Estimates, from a fitted model

For each compound: ML-estimated linear thermal expansion coefficient [10⁻⁶/K]; ML-estimated Debye characteristic temperature [kelvin]; ML-estimated heat of formation [eV/atom]
rhodium monoboride: 9, 520, -0.43
ZnAg0.8075Cu0.1425Ge: 19, 260, -0.01
Al4GeTe4: 11, 230, -0.48
SrPdTeO6: 9, 360, -1.55
AlKMo2O8: 19, 340, -2.36
Ca2Fe13LiMn3Si11: 12, 530, -0.37
Fe0.62Mn0.38: 12, 430, -0.03
Al3Sc0.64Y0.36: 15, 540, -0.48